Machine-learning estimates, not calculations

Formula, Functional, Remark, Result
P-62m Pt2Ge(10-11) on P4/mbm Nb3Si2(100), ML-predicted r2SCAN+rVV10, -, work of interfacial separation 4.2 J/m2
Be(0001) bonded to WB(112), ML-predicted r2SCAN+rVV10, "this method has passed no lab check, and failed one on pairs that react", work of separation (WoS) 3.51 J/m2
Al3Sc(111) bonded to tetragonal zirconia-structured HfO2(001), ML-predicted r2SCAN+rVV10, this method failed a lab check: a work of adhesion's change between two substrates, work of separation (WoS) 1.27 J/m2
I4/mmm WSi2(101) on Fm-3m NaBr(100), ML-predicted r2SCAN+rVV10, this method failed a lab check: work of separation, work of interfacial separation 0.37 J/m2
film of tetragonal Ir3Si(101) on hexagonal YCu5(11-21), ML-predicted r2SCAN+rVV10, -, work of interfacial separation 4.06 J/m2
film of pyrochlore-type La2Zr2O7(110) on cubic perovskite KMgH3(110), ML-predicted r2SCAN+rVV10, -, work of interfacial separation 0.63 J/m2
film of cubic FeRh(100) on cubic Rb2TeCl6(111), ML-predicted r2SCAN+rVV10, this method failed a lab check: work of separation, work of interfacial separation 1.88 J/m2
F-43m AlP(110) on Fd-3m Bi2Sn2O7(110), ML-predicted r2SCAN+rVV10, -, work of interfacial separation 1.36 J/m2
NiAl(110) bonded to ZnTiO3(0001), ML-predicted r2SCAN+rVV10, this method failed a lab check: a work of adhesion's change between two substrates, work of separation (WoS) 1.21 J/m2
film of FeB-type ZrGe(001) on cubic RuSi(110), ML-predicted r2SCAN+rVV10, this method failed a lab check: work of separation, work of interfacial separation 2.64 J/m2
Pd(111) bonded to NaF(001), ML-predicted r2SCAN+rVV10, this method failed a lab check: a work of adhesion's change between two substrates, work of separation (WoS) 0.47 J/m2
film of rhombohedral NiS(11-20) on orthorhombic Ba2ZnSb2(011), ML-predicted r2SCAN+rVV10, this method failed a lab check: work of separation, work of interfacial separation 1.19 J/m2
film of tetragonal Ti2N(110) on monoclinic ZnV2O6(10-1), ML-predicted r2SCAN+rVV10, this method failed a lab check: work of separation, work of interfacial separation 4.44 J/m2
film of orthorhombic Ag2BaSnSe4(001) on monoclinic LuNbO4(010), ML-predicted r2SCAN+rVV10, -, work of interfacial separation 0.45 J/m2
Fm-3m Ag(100) on Imm2 SrSi6N8(010), ML-predicted r2SCAN+rVV10, this method failed a lab check: work of separation, work of interfacial separation 1.17 J/m2
I4/m Nb21S8(110) on I4/mcm CuAl2(101), ML-predicted r2SCAN+rVV10, -, work of interfacial separation 3.94 J/m2